Q: What does ML-DFT-r2SCAN give for PtIrHf2 in #63?
A: The formation energy is -1.11 eV atom⁻¹.

Task: estimate the ML-DFT-r2SCAN result for Zn3In on amorphous SiO2 (remark: a learned potential made the glass; this method failed a lab check).
Answer: WF_eff 4.08 eV

Q: What does ML-r2SCAN+rVV10 give for a TiRe(110)/RbLaSe2(10-14) stack (remark: this method failed a lab check)?
A: The work of separation per unit area is 1.46 J/m2.

Q: What does ML-DFT-r2SCAN give for Co5Ga5Al2 in #189?
A: The formation energy is -0.15 eV atom⁻¹.

Task: estimate the ML-DFT-HSE06 result for AlP4(111) surface in #2 (from the bulk band edges).
Answer: VBM depth below vacuum 5.35 eV

Task: estimate the ML-r2SCAN+rVV10 with HSE06 band edges result for an Ag(100)/SrCaSi(001) stack (remark: this method failed a lab check).
Answer: electron Schottky barrier 0.49 eV

Task: estimate the ML-r2SCAN+rVV10 with HSE06 band edges result for Ta(110) in contact with lithium niobate-type LiTaO3(10−10).
Answer: electron Schottky barrier 0.84 eV

Task: estimate the ML-r2SCAN with HSE06 band edges result for La on Ga's site in GaSiAs in Pmn21 (remark: further charges may be stable).
Answer: trap level E_t − E_v (0/+) 0.01 eV

Task: estimate the ML-r2SCAN+rVV10 result for Co2LaAs2(101) surface in #59.
Answer: electron work function 4.09 eV

Task: estimate the ML-r2SCAN on a learned potential's paths result for Ge_{i} migration in Co6MgGe2Si4 in #191 (path: the easiest).
Answer: migration energy barrier 0.79 eV

Task: estimate the ML-r2SCAN+rVV10 result for Al4MnHgS8 in #81.
Answer: formation energy -1.09 eV atom⁻¹

Task: estimate the ML-r2SCAN+rVV10 result for V2Nb4CrSiO20 in #3.
Answer: modulus of rigidity (G) 46.6 GPa